Machine-learning estimates, not calculations

With ML-estimated r2SCAN+rVV10, we obtain for D022 NbGa3(112)/sulvanite-type Cu3VSe4(110) (remark: this method failed a lab check: work of separation) a work of separation of 1.18 J m-2.
With ML-estimated r2SCAN+rVV10, we obtain for orthorhombic YGe3(010)/tetragonal Y2BiO2(001) a work of separation of 3.15 J m-2.
With ML-estimated r2SCAN+rVV10, we obtain for fcc Cu(100)/bcc V(110) a work of separation of 4.49 J m-2.
Calculations on P63/mmc LaSeF(0001) on Fm-3m BaF2(111) with ML-estimated r2SCAN+rVV10 yield a work of separation of 0.85 J m-2.
With ML-estimated r2SCAN+rVV10, we obtain for cubic CsPbCl3(110)/cubic KHgF3(110) a work of separation of 0.53 J m-2.
Calculations on tetragonal Mn2Au(110)/tetragonal MoO2(101) with ML-estimated r2SCAN+rVV10 yield a work of separation of 2.17 J m-2.
With ML-estimated r2SCAN+rVV10, we obtain for bcc W(110)/orthorhombic Sb2S3(100) (remark: this method failed a lab check: work of separation) a work of separation of 2.39 J m-2.
With ML-estimated r2SCAN+rVV10, we obtain for β-Mo2N(101)/cubic TiIr3(100) a work of separation of 5.76 J m-2.
With ML-estimated r2SCAN+rVV10, we obtain for rhombohedral LiPb(01-12)/anti-bixbyite Mg3P2(110) (remark: this method failed a lab check: work of separation) a work of separation of 0.82 J m-2.
With ML-estimated r2SCAN+rVV10, we obtain for I4/mmm Sm2O2Te(101) on Fm-3m CaF2(111) a work of separation of 0.66 J m-2.
With ML-estimated r2SCAN+rVV10, we obtain for I4/mmm Pt2Si(101) on C2/m In2Ge2O7(010) (remark: this method failed a lab check: work of separation) a work of separation of 1.39 J m-2.
Calculations on Fm-3m PtSn2(110) on Pm-3m MgAu(110) with ML-estimated r2SCAN+rVV10 yield a work of separation of 1.69 J m-2.
Calculations on hexagonal Zr(0001)/tetragonal TiSb2(112) with ML-estimated r2SCAN+rVV10 yield a work of separation of 3.22 J m-2.
With ML-estimated r2SCAN+rVV10, we obtain for monoclinic HfO2(10-1)/trigonal ZrSe2(0001) a work of separation of 0.38 J m-2.
Calculations on hexagonal Co(0001)/hexagonal MnBi(10-10) with ML-estimated r2SCAN+rVV10 yield a work of separation of 2.38 J m-2.
With ML-estimated r2SCAN+rVV10, we obtain for MAX-phase V2GaC(0001)/hexagonal Hf5Si3(0001) a work of separation of 4.58 J m-2.
With ML-estimated r2SCAN+rVV10, we obtain for Pnma Sb2Se3(100) on F-43m ThNiSn(110) a work of separation of 1.68 J m-2.
With ML-estimated r2SCAN+rVV10, we obtain for P63/mmc WSe2(0001) on I-42d AgAlTe2(110) a work of separation of 0.2 J m-2.
Calculations on monoclinic Pd5B2(100)/Heusler Co2MnGe(110) with ML-estimated r2SCAN+rVV10 yield a work of separation of 3.27 J m-2.
Calculations on I-42d ZnSnAs2(110) on Fm-3m GeTe(110) with ML-estimated r2SCAN+rVV10 yield a work of separation of 0.79 J m-2.
With ML-estimated r2SCAN+rVV10, we obtain for hexagonal Ti2AlC(0001)/cubic GaAs(110) (remark: this method failed a lab check: work of separation) a work of separation of 3.02 J m-2.
Calculations on monoclinic CuAl(001)/orthorhombic PdSe2(001) with ML-estimated r2SCAN+rVV10 (remark: this method failed a lab check: work of separation) yield a work of separation of 1.28 J m-2.
Calculations on monoclinic Nb2Se(100)/cubic Yb(110) with ML-estimated r2SCAN+rVV10 yield a work of separation of 1.52 J m-2.
With ML-estimated r2SCAN+rVV10, we obtain for Pm-3m CuAu3(100) on P42/mnm MnF2(100) (remark: this method failed a lab check: work of separation) a work of separation of 0.62 J m-2.